Task: estimate the ML-r2SCAN result for Sr<sub>2</sub>ZnSe<sub>3</sub> (Pnma).
Answer: mean phonon frequency 124 cm-1

Task: estimate the ML-r2SCAN result for NaScSiO<sub>4</sub> (Pnma).
Answer: mean phonon frequency 431 cm-1

Q: What does ML-r2SCAN give for SrAs<sub>2</sub>O<sub>6</sub> (Pbcn)?
A: The mean phonon frequency is 419 cm-1.

Task: estimate the ML-r2SCAN result for Pd<sub>2</sub>MnGa (Fm-3m).
Answer: mean phonon frequency 139 cm-1